README: all listed values are machine-learned estimates of what the stated method would give and should not be cited as calculations or measurements. Some random noise has been added.

Our ML-estimated HSE06 estimate of the complex binding energy (neutral defects, positive = bound) for a F_{i}-Co_{i} pair in 4H-SiC is 2.6 eV.
Within the ML-estimated HSE06 approximation, the pairing energy (isolated defects minus complex) for neutral defects for a Se vacancy defect complexed with the N interstitial in zinc-blende ZnSe takes the value 5.30 eV.
Checked the ML-estimated HSE06 binding energy Eb for neutral defects (> 0 is attractive) for an oxygen vacancy defect paired with interstitial vanadium in indium gallium zinc oxide (P2/m, #10, an ordered alloy) and got about 1.0 eV.
Using ML-estimated HSE06, we find that the E_bind for neutral pair from neutral constituents (> 0 is attractive) for the Mo_B-Cl_i complex in cubic boron monoarsenide (F-43m) is 3.50 eV.
With exchange and correlation described by ML-estimated HSE06, the pair binding energy (neutral charge states, negative if unbound) for As occupying one W site with one Cu atom adsorbed on the sheet as its nearest neighbour in monolayer tungsten disulfide is 2.2 eV.
Here the neutral-pair binding energy for monolayer tungsten disulfide with one Cr atom adsorbed on the sheet sitting right next to an extra Ru atom on the monolayer is given by ML-estimated HSE06 as 2.3 eV.
Property: E_b for neutral defects (energy released on pairing); system: a Sc–O defect pair (Sc_i–O_N) in c-BN; ML-estimated HSE06 value: about 2.86 eV.
We report the ML-estimated HSE06 binding energy (separated minus paired, all defects neutral) for Bi on the Se sublattice and Cd occupying one Mo site in adjacent positions in the monolayer molybdenum diselenide lattice as 0.9 eV.
In this work, the pair binding energy for neutral pair from neutral constituents (energy released on pairing) for a Na–P defect pair (Na(Hf)–P(Hf)) in ferroelectric orthorhombic HfO2 at the ML-estimated HSE06 level is about 5.6 eV.
